CoSe3Br4O2 (P21/c) (room temperature) — ML-estimated volume per atom: 27 Å³

PtGeRh2 shows an ML-estimated mean atomic volume of around 14.01 Å³.